Rough figures, taken from calculations and perturbed at random

## hexagonal La2O3 (P-3m1), nearest-neighbour pair of Sr substituting for La and F on the O sublattice
approximate HSE06 results
charge-conserving binding energy for F_O(+1) + Sr_La(-1) → F_O–Sr_La(0): 0.47 eV

## 2H-WS2, N on the S site next to a N_S substitution
approximate HSE06 results
binding energy evaluated at the valence band's top: 0.05 eV

## wurtzite GaN, Cd on Ga's site next to In on Ga's site
approximate HSE06 results
ε(0/-1) above the valence band maximum: 0.78 eV

## orthorhombic Si2N2O, interstitial Pd atom, q = +1, unpaired electrons: 1
approximate HSE06 results
rate-limiting migration barrier (along [0 0 1]): 0.13 eV

## alpha-Al2O3, Al vacancy and Si substituting for Al side by side
approximate HSE06 results
remark: Si_Al–v_Al can rearrange into a lower defect; v_Al can rearrange into a lower defect
binding energy (positive if they attract) (Si_Al(+1) + v_Al(-1) → Si_Al–v_Al(0)): 1.02 eV

## polar orthorhombic HfO2, nearest-neighbour pair of a single Y atom replacing Hf and the Sr_Hf substitutional defect
approximate HSE06 results
remark: the host may rearrange around Sr_Hf–Y_Hf(+2); the host may rearrange around Sr_Hf(+2)
stabilization energy of the pair in Sr_Hf(+2) + Y_Hf(0) → Sr_Hf–Y_Hf(+2): 0.23 eV

## HfZrO4 (Pc), one N atom in place of a host O atom immediately neighbouring a single Si atom replacing Hf, an ordered alloy
approximate HSE06 results
energy gain upon N_O(-1) + Si_Hf(0) → N_O–Si_Hf(-1): 0.3 eV

## alpha-quartz SiO2, complex of Mg at a site normally held by Si and Al on the Si sublattice at nearest-neighbour separation
approximate HSE06 results
remark: Al_Si–Mg_Si(-3) may not be converged
transition level above valence band (-2/-3): 5.34 eV

## Y3Al5O12, Sn on interstitial sites with charge +2, garnet
approximate r2SCAN results
long-range migration barrier (in all three dimensions): 0.93 eV

## Ta, Al on the Ta site paired with a Ta vacancy, bcc
approximate r2SCAN results
migration barrier (in all three dimensions): 1.44 eV

## 4H-SiC, nearest-neighbor pair of fluorine substituting for carbon and boron in place of one silicon atom
approximate HSE06 results
position of the +2/0 level above the VBM: 1.82 eV

## BN (F-43m), C substituting for B and the Si_B substitutional defect on neighbouring sites
approximate HSE06 results
binding energy when E_F lies at the valence band's top: -0.67 eV

## monoclinic ZrO2, F_i defect immediately neighbouring the F_i defect
approximate HSE06 results
remark: the host may rearrange around F_i–F_i(0); the host may rearrange around F_i(0); F_i can rearrange into a lower defect
binding energy (attraction positive) for F_i(0) + F_i(0) → F_i–F_i(0): 1.74 eV

## InGaAs2, S interstitial with charge 0, ordered zinc-blende
approximate HSE06 results
activation energy for migration (within the (0 0 1) plane): 0.48 eV

## ZnS (F-43m), Zn-site Ti with an adjacent Zn vacancy in the 0 charge state, zinc-blende
approximate r2SCAN results
kinetic barrier to long-range diffusion (in all three dimensions): 1.45 eV

## ZB GaAs, S_As-H_i pair
approximate HSE06 results
binding energy in the neutral charge state: 1.35 eV

## silicon, one N atom in place of a host Si atom adjacent to the Ge_Si substitutional defect
approximate HSE06 results
binding energy (positive if they attract) (Ge_Si(0) + N_Si(-1) → Ge_Si–N_Si(-1)): 0.07 eV

## InGaZnO4, Cr_i [+3], ordered crystalline, unpaired electrons: 3
approximate r2SCAN results
remark: r2SCAN's barrier changed by +0.41 eV from the smaller supercell to the larger, so it may not be converged in the cell's size
kinetic barrier to long-range diffusion (along [0 1 0]): 0.97 eV

## 2H-AlN, vacancy on the Al sublattice next to Si substituting for Al
approximate HSE06 results
0/-1 thermodynamic level (from VBM): 2.44 eV

## bulk 2H-WSe2, vacant W site directly beside H at an interstitial site
approximate HSE06 results
charge-conserving binding energy for v_W(-2) + H_i(+1) → v_W–H_i(-1): 1.06 eV

## C (Fd-3m), B on C's site next to a vacancy of C
approximate HSE06 results
remark: B_C–v_C(-3) may not be converged
reaction energy gain for B_C(-1) + v_C(-2) → B_C–v_C(-3): -1.1 eV

## HfSiO4 (I41/amd), Si vacancy
approximate HSE06 results
remark: v_Si(0) can rearrange into a lower defect; v_Si can rearrange into a lower defect
transition level above valence band (0/-1): 2.24 eV

## rutile GeO2 (P42/mnm), As_Ge-Ga_Ge pair
approximate HSE06 results
reaction energy gain for As_Ge(+1) + Ga_Ge(-1) → As_Ge–Ga_Ge(0): 0.33 eV

## bixbyite Y2O3, vacancy-mediated Ca_Y (V_Y partner) [-4]
approximate HSE06 results
remark: The guest and the vacancy have formal charges of one sign, so they may repel, and be kept together only by the definition
migration barrier (in all three dimensions): 2.36 eV